Surrogate-model predictions for materials that may not exist (not calculations):

| Compound | Space group | Method | Absorptive part of the interband relative permittivity at 1.25 eV |
|---|---|---|---|
| Ni12AlSn3 | P4/mmm | ML-r2SCAN meta-GGA | 64 |
| Sc2Au4Al3 | Cmce | ML-r2SCAN meta-GGA | 33 |
| La4ScGaBPd3 | F-43m | ML-r2SCAN meta-GGA | 26 |
| Cu₅Ag₅Ca₂ | Pmmm, #47 | ML-r2SCAN meta-GGA | 13 |
| Sn₄Te₃S₂ | C2/m, #12 | ML-r²SCAN+rVV10 | 12 |
| In₅Pt₆Ti | Cmmm, #65 | ML-r2SCAN meta-GGA | 37 |
| Au₃Pd₈NiZn₄Zr₂ | Pccm, #49 | ML-r2SCAN meta-GGA | 32 |
| ordered Ag₂Te₀.₅Se₂.₅ | I4/m, #87 | ML-r2SCAN meta-GGA | 17 |
| WZr₆Te₂ | P6̄2m, #189 | ML-r2SCAN meta-GGA | 34 |
| TaGa₁₄Zn | P3̄m1, #164 | ML-r2SCAN meta-GGA | 71 |
| CuPt₂SrSi₂ | P3̄m1, #164 | ML-r2SCAN meta-GGA | 13 |
| NiCoFeZr | Pmmm, #47 | ML-r2SCAN meta-GGA | 22 |
| Ga₂Ru₂La | I4/mmm, #139 | ML-r2SCAN meta-GGA | 29 |
| Hf4Nb4SiGe3 | Cm | ML-r2SCAN meta-GGA | 28 |
| Ag₂₁Zn₃Sc₁₀Y₈As₆ | Cmmm, #65 | ML-r2SCAN meta-GGA | 23 |
| Ca2ZrTaN4 | P2/m | ML-r2SCAN meta-GGA | 0.40 |
| Zn₄Au₃ | R3̄m, #166 | ML-r2SCAN meta-GGA | 31 |
| CoCrPd₂ | Fm3̄m, #225 | ML-r2SCAN meta-GGA | 34 |
| CuY₂Zr | P4/mmm, #123 | ML-r2SCAN meta-GGA | 31 |
| Ca2LaGa6 | P6/mmm | ML-r2SCAN meta-GGA | 19 |
| In₈CoLa₂ | P4/mmm, #123 | ML-r2SCAN meta-GGA | 41 |
| Ba2Ra3Mn3SbSe12 | I4/mmm | ML-r²SCAN+rVV10 | 4.4 |
| PdSn₆As₂ | P6̄2m, #189 | ML-r2SCAN meta-GGA | 59 |
| Sn3Rh9Ga3Si2 | P-62m | ML-r2SCAN meta-GGA | 29 |